Properties predicted by machine learning for real and hypothetical materials

[ML-r2SCAN with HSE06's shift] amorphous As43Sb15Ti7In35 (remark: a learned potential made the glass; this method failed a lab check): predicted Tauc gap = 0.67 eV
[ML-r2SCAN+rVV10] rutile-type SiO2 (100)–Mg (0001) interface (remark: this method failed a lab check): work of separation = 0.23 J/m²
[ML-BEEF-vdW, on RPBE's structures] ZrZn6Ir6Au4 (space group P-4m2), (118) surface: adsorption energy of H by BEEF-vdW = -0.55 eV
[ML-r2SCAN] 6H-SiC (0001)/TaV2 interface: interface energy = 0.72 J/m²
[ML-r2SCAN] AlN (0001)/OsO2 interface: interface energy = -3.50 J/m²
[ML-DD-RSH-CAM] InNbO4 (space group I41/a), Nb interstitial (remark: further charges may be stable): transition level above valence band (+1/0) = 4.69 eV
[ML-r2SCAN+U] BiPbGaO5(100) slab (space group Pbam): surface energy = 0.73 J/m²
[ML-LDA] As7Te(10-10) slab (space group P3m1): surface energy = 0.38 J/m²
[ML-r2SCAN+rVV10] Na3Cd2Br3Cl4 (space group Immm): mean electron mass = 0.42 electron masses
[ML-r2SCAN+rVV10 with HSE06 band edges] Im-3m Ta(110) on I4/mmm Tb2O2Te(103) (remark: this method failed a lab check; 4f levels left out): electron barrier = 0.20 eV
[ML-r2SCAN+rVV10] rhombohedral InSe (0001) deposited on Ag2SO4 (001) (remark: this method failed a lab check): work of separation = 0.38 J/m²
[ML-r2SCAN+rVV10 with HSE06 band edges] TiRe (100) contact on SnO2 (110) (remark: this method failed a lab check): electron barrier = -0.44 eV
[ML-r2SCAN+rVV10 with HSE06 band edges] P-3m1 Sm2O2S(0001) on Fd-3m Si(100), fit 2 (remark: 4f levels left out): valence offset (film less substrate) = -2.40 eV
[ML-HSE06 + spin-orbit coupling] interface of AlSb0.1875As0.8125 with AlSb0.875As0.125, coherently strained to (110)-oriented AlP (remark: this method failed a lab check): hole barrier from the first layer into the second = -0.79 eV
[ML-r2SCAN+rVV10] Pr2BeSb4 (space group P-4m2): energy of formation = -0.84 eV per atom
[ML-r2SCAN+rVV10] H29C16N7Cl2O6 (space group Amm2): shear modulus = 7.3 GPa
[ML-r2SCAN] LaBi2O4Cl (space group P4/mmm): hole mass = 1.30 m_e
[ML-HSE06] AgCu2TaTe2S2(011) slab (space group Cmm2), from the bulk band edges: ionization potential = 5.05 eV
[an ML model of a dielectric-dependent hybrid + spin-orbit coupling] interface of PbZrO3 with LaY0.5Al0.5O3, coherently strained to (001)-oriented LSAT (remark: this method failed a lab check): hole barrier from the first layer into the second = 1.02 eV
[ML-r2SCAN and HSE06] Na2Fe3O6 (space group P-1): static permittivity = 15.6
[ML-r2SCAN] fcc Pd, manganese dissolved at low concentration: heat of solution from its element = -1.64 eV
[ML-HSE06 + spin-orbit coupling] In0.4375Ga0.5625As/InAs0.25P0.75 on GaAs(001) (remark: this method failed a lab check): electron barrier from the first layer into the second = 0.08 eV
[ML-r2SCAN+rVV10 with HSE06 band edges] ZrN (100) contact on Sr3Ti2O7 (001) (remark: this method failed a lab check): electron barrier = 0.00 eV
[ML-r2SCAN+rVV10] NbSe2–monolayer PbI2 interface: unrelaxed work of separation = 0.20 J/m²